# Learned estimates of DFT results for possibly hypothetical materials (not simulated directly)

[ML-r2SCAN] ScBa₃N₃ (#10): cohesive energy = 4.49 eV/atom
[ML-r2SCAN] Ag₃Hf₅Sr₃Ge₄B₈ (#187): cohesive energy = 5.47 eV/atom
[ML-r2SCAN] Rh₅Ra₄Sr (#123): cohesive energy = 3.64 eV/atom
[ML-r2SCAN] Al₆Eu₆N₁₀O₅ (#14): cohesive energy = 5.53 eV/atom
[ML-r2SCAN] BiTmZr₃ (#63): cohesive energy = 5.02 eV/atom
[ML-r²SCAN+rVV10] BaMnSn2F8 (P-1): cohesive energy = 4.62 eV/atom
[ML-r²SCAN+rVV10] Ge₂As₇Pb₁₄SeI₄ (#166): cohesive energy = 3.11 eV/atom
[ML-r²SCAN+rVV10] Nb₄CuP₂S₂₀ (#15): cohesive energy = 4.38 eV/atom
[ML-r2SCAN] Hf2SbGa2 (P-3): cohesive energy = 4.65 eV/atom
[ML-r2SCAN] Cs4RuO4 (I4/m): cohesive energy = 3.65 eV/atom
[ML-r2SCAN] Zr₂P (#62): cohesive energy = 6.11 eV/atom
[ML-r2SCAN] CaAu4Al2 (I4/mmm): cohesive energy = 3.81 eV/atom
[ML-r2SCAN] Mn4Pd3Rh9 (I4/mmm): cohesive energy = 4.82 eV/atom
[ML-r2SCAN] InLa₄Ac₂N₇ (#15): cohesive energy = 5.43 eV/atom
[ML-r2SCAN] Y₃Sc₄Ga₃Sb₃Au₇ (#25): cohesive energy = 4.31 eV/atom
[ML-r2SCAN] TiIn₂ZnP₄ (#121): cohesive energy = 3.52 eV/atom
[ML-r2SCAN] SrCuAlSeS2 (C2): cohesive energy = 4.31 eV/atom
[ML-r2SCAN] Mn₂W₅B₆ (#38): cohesive energy = 6.83 eV/atom
[ML-r²SCAN+rVV10] LiNaGeF₆ (#149): cohesive energy = 4.29 eV/atom
[ML-r2SCAN] Ti₄Y₂K₅O₁₃F (#11): cohesive energy = 5.91 eV/atom
[ML-r²SCAN+rVV10] Sb₃AlSe₄ (#12): cohesive energy = 3.25 eV/atom
[ML-r2SCAN] Sn₂Pd₄Ca₃ (#12): cohesive energy = 4.00 eV/atom
[ML-r2SCAN] Pd₇₂Ge₂₃Sn (#1): cohesive energy = 4.45 eV/atom
[ML-r2SCAN] Ga₃Al₃Y₅Si₄ (#182): cohesive energy = 4.58 eV/atom
[ML-r2SCAN] strontium manganate(VI) (#2): cohesive energy = 4.93 eV/atom
[ML-r2SCAN] TaTc2Ge (Fm-3m): cohesive energy = 6.52 eV/atom
[ML-r2SCAN] Al₂Be₂Mg (#139): cohesive energy = 3.17 eV/atom
[ML-r2SCAN] GaV₂Ta₃C (#216): cohesive energy = 6.64 eV/atom
[ML-r2SCAN] Ru₃NbTa₂ (#123): cohesive energy = 7.27 eV/atom
[ML-r2SCAN] Mg3Pd4Ir (I4/mmm): cohesive energy = 4.09 eV/atom
[ML-r2SCAN] LiNa₇ (#129): cohesive energy = 1.67 eV/atom
[ML-r2SCAN] SnWSi (#107): cohesive energy = 5.08 eV/atom